We used a machine-learned model to estimate what the named method would give for every value below; these are not calculations or measurements. Some random noise has been added.

Turning to the V(110)/rutile-type TiO2(100) interface with S at a coverage of 0.62 ML (remark: not checked against measurements), the ML-r2SCAN film-substrate work of separation (including relaxation, with the impurity remaining on the surface where it is more stable) amounts to 0.2 J/m².
If ML-r2SCAN+rVV10 is used for CaF2(111) (fluorite structure) coated with Cu(001), with Mn impurities at 7.9e14 cm⁻² at the boundary (remark: this method failed a lab check: a work of adhesion's change between two substrates), the resulting relaxed separation work (lower of the values for leaving the impurity on the film or on the substrate) is 0.8 J/m².
With exchange and correlation described by ML-r2SCAN, the relaxed work of separation (cost per unit area of detaching the film, with the impurity on the more favourable face) for the Ru(0001)/γ-LiAlO2-type LiAlO2(100) stack with 4.2 atoms of F per square nanometre between the layers (remark: not checked against measurements) is 0.4 J/m².
The predicted relaxed interfacial work of separation for an overlayer of Au(001) on delafossite-type PtCoO2(01-12) with P impurities at 1.3e15 cm⁻² at the buried interface (remark: not checked against measurements), using ML-r2SCAN, is about 1.3 J/m2.
For the Na(110)/OsB2(110) (ruthenium diboride structure) interface with O at a coverage of 0.67 ML (remark: not checked against measurements), the ML-r2SCAN relaxed separation energy per unit area is about 1.6 J/m2.
The short answer is that the ML-r2SCAN+rVV10 work of separation for the Ni(001)/fluorite-type SrF2(111) interface with S at a coverage of 1/4 ML (remark: this method failed a lab check: a work of adhesion's change between two substrates) is 0.5 J/m2.
Our ML-r2SCAN estimate of the interfacial work of separation (both surfaces relaxed, impurity retained by the one that binds it more strongly) for Rh(001) on delafossite-type PtCoO2(01-12) with H at an areal density of 5.8 nm^-2 between them (remark: not checked against measurements) is 2.0 J/m2.
For a layer of NiAl(110) on a substrate of olivine-type BeAl2O4(100) with 1/3 ML of B sandwiched between them (remark: not checked against measurements), we find the ML-r2SCAN work of separation (relaxed separated slabs minus the joined interface, per unit area, with the impurity on its preferred side) to be 1.1 J/m².
For Al-ended AlB2(0001) (aluminium diboride structure) covered first with 3.2e14 B atoms per square centimetre and then with Al(001) (remark: not checked against measurements), the relaxed interfacial work of separation expected from ML-r2SCAN is 1.91 J/m2.
The ML-r2SCAN+rVV10 value of the work of separation (relaxed separated slabs minus the joined interface, per unit area, with the impurity on its preferred side) for In(101) deposited over 8.2 atoms/nm² of Mn on Sr-ended SrVO3(001) (cubic perovskite structure) (remark: this method has passed no lab check, and failed one on pairs that react) is 0.73 J/m².
